Ba2ZrO4(001) (I4/mmm) with a strontium zirconate (010) (Pnma) overlayer
functional: ML-r²SCAN+rVV10
remark: this method failed a lab check
work of separation: 2.88 J/m²

C2/m Nb6C5(11-1) on I4/mcm Ta2Si(101)
functional: ML-r²SCAN+rVV10
remark: this method failed a lab check
work of separation: 4.36 J/m²

SrMg2Sb2(10-11) (P-3m1) with a hafnium(10-10) (P63/mmc) overlayer
functional: ML-r²SCAN+rVV10
remark: this method failed a lab check
work of separation: 1.56 J/m²

ZnO2H2(001) (P212121) with a potassium tetrachloroplatinate (001) (P4/mmm) overlayer
functional: ML-r²SCAN+rVV10
remark: this method failed a lab check
work of separation: 0.35 J/m²

I4/mcm W5Si3(110) on I4/mmm Ca2ZnN2(001)
functional: ML-r²SCAN+rVV10
remark: this method failed a lab check
work of separation: 2.13 J/m²

Ba5Nb4O15(0001) (P-3m1) with a tungsten(100) (Im-3m) overlayer
functional: ML-r²SCAN+rVV10
remark: this method failed a lab check
work of separation: 1.72 J/m²

Sc5Si3(10-10) (P63/mcm) with an iridium(100) (Fm-3m) overlayer
functional: ML-r²SCAN+rVV10
remark: this method failed a lab check
work of separation: 5.65 J/m²

manganese arsenide (10-10) (P63/mmc) with a zirconium(10-10) (P63/mmc) overlayer
functional: ML-r²SCAN+rVV10
remark: this method failed a lab check
work of separation: 3.20 J/m²

Fm-3m TiN(100) on Pm-3m SrTiO3(110)
functional: ML-r²SCAN+rVV10
remark: this method failed a lab check
work of separation: 1.24 J/m²

vanadium nitride (100) (Fm-3m) with a tantalum(100) (Im-3m) overlayer
functional: ML-r²SCAN+rVV10
remark: this method failed a lab check
work of separation: 3.68 J/m²

I4/mmm PbF4(001) on P-6m2 MoC(11-20)
functional: ML-r²SCAN+rVV10
remark: this method failed a lab check
work of separation: 3.71 J/m²

sodium sulfide (110) (Fm-3m) with a ruthenium aluminide (100) (Pm-3m) overlayer, fit 3
functional: ML-r²SCAN+rVV10
remark: this method failed a lab check
work of separation: 1.60 J/m²

magnesium sulfide (100) (Fm-3m) with a PdCu3(100) (Pm-3m) overlayer
functional: ML-r²SCAN+rVV10
remark: this method failed a lab check
work of separation: 1.21 J/m²

gallium arsenide (110) (F-43m) with a ZrMo2(110) (Fd-3m) overlayer
functional: ML-r²SCAN+rVV10
remark: this method failed a lab check
work of separation: 3.13 J/m²

P63/mmc InSe(0001) on R-3m NaLuS2(0001), fit 2
functional: ML-r²SCAN+rVV10
remark: this method failed a lab check
work of separation: 0.25 J/m²

bismuth oxyselenide (112) (I4/mmm) with a silver(111) (Fm-3m) overlayer
functional: ML-r²SCAN+rVV10
remark: this method failed a lab check
work of separation: 0.89 J/m²

Cmcm Ta3N5(001) on P42/nmc ZrO2(001)
functional: ML-r²SCAN+rVV10
remark: this method failed a lab check
work of separation: 1.79 J/m²

uranium dinitride (110) (Fm-3m) with a LiTa3O8(110) (C2/c) overlayer
functional: ML-r²SCAN+rVV10
remark: this method failed a lab check
work of separation: 1.62 J/m²

Ca3Ti2O7(100) (Cmc21) with a cobalt monosilicide (100) (P213) overlayer
functional: ML-r²SCAN+rVV10
remark: this method failed a lab check
work of separation: 1.33 J/m²

titanium monosilicide (110) (Pnma) with a potassium lanthanum sulfide (10-14) (R-3m) overlayer
functional: ML-r²SCAN+rVV10
remark: this method failed a lab check
work of separation: 0.96 J/m²

C2/m CuAl(001) on P42/mnm TiO2(110)
functional: ML-r²SCAN+rVV10
remark: this method failed a lab check
work of separation: 1.45 J/m²

MgAl2C2(0001) (P-3m1) with a thallium bismuth telluride (0001) (R-3m) overlayer
functional: ML-r²SCAN+rVV10
remark: this method failed a lab check
work of separation: 0.34 J/m²

hafnium disulfide (0001) (P-3m1) with a Ba2BiSbO6(11-20) (R-3) overlayer
functional: ML-r²SCAN+rVV10
remark: this method failed a lab check
work of separation: 0.31 J/m²

NbIr(101) (P4/mmm) with a niobium nitride (10-10) (P-6m2) overlayer
functional: ML-r²SCAN+rVV10
remark: this method failed a lab check
work of separation: 3.60 J/m²